Rough figures, taken from calculations and perturbed at random

| compound | system | functional | Eb (positive = bound) for Si(Hf)^{×} + Cu(i)^{•} ⇌ (Si(Hf)-Cu(i))^{•} [eV] |
|---|---|---|---|
| monoclinic hafnium dioxide | defect pair of the copper interstitial and silicon substituting for hafnium | approximate hybrid DFT (HSE06) | 1.21 |